Estimates, from a fitted model

For each compound: ML-estimated static dielectric constant; ML-estimated thermal conductivity [W m⁻¹ K⁻¹]; ML-estimated Debye temperature [K]; ML-estimated formation energy [eV atom⁻¹]
Br₃Cl₂Rb₅, 4.79 1.96 148 -2.1
N₂O₄Sr, 5.6 1.97 279 -1.2
CaLa₂O₆Sn, 19.8 2.94 430 -3.2
Sr5Ta3.66Nb0.34O15 (P-3m1), 34.9 1.66 382 -3.3
La₂O₄Sr, 25.0 1.91 364 -3.5
AgTa₀.₁Sb₀.₉O₃, 18.4 3.34 391 -1.3
Bi₆O₂₀SrV₄, 30.0 1.31 294 -2.0
Ba₀.₉₈Sn₀.₀₂Nb₂O₆, 51 1.88 411 -3.1
Rb3NaIrO4, 9.5 1.22 222 -1.4
Ca₃MgNb₂O₉ (P-3m1), 29.6 2.37 560 -3.2
Ge₂NiO₇Sr₂, 9.1 2.51 398 -2.4
O₆SmTaZr, 30.1 2.60 455 -3.6
Br₄CsO₂Re, 6.3 0.69 103 -1.2
HScSe₂, 14.6 3.34 231 -1.2
CsMgF3, 7.2 2.28 324 -3.6
Fe₀.₆₉Al₀.₂₃O (Fm-3m), 15.6 5.9 535 -2.0
BeBr₂Cu₃H₆O₆, 5.9 2.56 321 -1.1
Ba₂LaNbS₆, 36.1 0.73 248 -2.0
LiMgP₀.₈₂V₀.₁₈O₄, 7.6 3.48 674 -2.8
Na₆O₉PbZr₂, 14.4 2.52 452 -2.4
SrW₀.₂₅Mo₀.₇₅O₄, 9.3 3.01 342 -2.7
La₀.₇Gd₀.₃CrO₃, 24.1 3.19 522 -3.2
Sr2YbNb0.9Ta0.1Ce0.018O6.04, 29.1 2.54 430 -3.5
BaIrO₉Si₃, 7.3 2.51 408 -2.7
Sr₀.₁Ba₁.₉TbTaCe₀.₀₁₈O₆.₀₃₆, 35.2 2.57 408 -3.5
AlIn₂O₄, 10.8 7.6 489 -2.4
GeLa₂O₉Ti₂, 31.8 1.70 455 -3.3
AgNO, 7.0 1.09 172 0.13
BaCS₃, 9.4 1.08 206 -1.1
As₄Se₀.₂₅S₄.₇₅, 10.9 1.31 185 -0.17
CsBC, 11.5 9.7 308 0.03
CaO₅Yb₂Zn (Pnma), 17.4 3.14 411 -3.2